Q: What does ML-r²SCAN give for Al4BaSb2O12 (I4/m, tetragonal)?
A: The static dielectric constant is 11.

Task: estimate the ML-r²SCAN result for β-K2SO4-type K2SeO4.
Answer: static dielectric constant 7

Q: What does ML-r²SCAN give for Y3NdS6 (P21/m, monoclinic)?
A: The static dielectric constant is 15.

Task: estimate the ML-r2SCAN and HSE06 result for Pb2Cu(YO3)2 (P21/c).
Answer: static dielectric constant 24

Q: What does ML-r2SCAN and HSE06 give for Cu2La2SrO6 (I4/mmm, tetragonal)?
A: The static dielectric constant is 27.

Q: What does ML-r²SCAN give for RbBO2 (R-3c, rhombohedral)?
A: The static dielectric constant is 5.8.

Q: What does ML-r2SCAN+U and HSE06 give for Y4Cu2O7 (C2/m)?
A: The static dielectric constant is 13.

Task: estimate the ML-r²SCAN result for HfCe2O5 (Cmcm, orthorhombic).
Answer: static dielectric constant 16

Task: estimate the ML-PBEsol result for C28H32N2Si2 (P-1).
Answer: static dielectric constant 3.9

Task: estimate the ML-PBEsol+U result for YMoB2O6 (R-3, rhombohedral).
Answer: static dielectric constant 10

Task: estimate the ML-r²SCAN result for Al4Bi2O9 (P-3c1, trigonal).
Answer: static dielectric constant 17

Q: What does ML-r2SCAN and r2SCAN+rVV10 give for CaF2 (Pnnm, orthorhombic)?
A: The static dielectric constant is 6.4.

Task: estimate the ML-r2SCAN+U and HSE06 result for RbNiVO4·H2O (Pmn21).
Answer: static dielectric constant 8

Task: estimate the ML-r²SCAN result for GaDyN2 (R-3m, rhombohedral).
Answer: static dielectric constant 45

Task: estimate the ML-r2SCAN and r2SCAN+rVV10 result for PuCe2K3Se6 (C2/m, monoclinic).
Answer: static dielectric constant 11

Q: What does ML-r2SCANh give for ordered Mg1.5Cd0.5Zn2Si3Sb6S (P1, triclinic)?
A: The static dielectric constant is 12.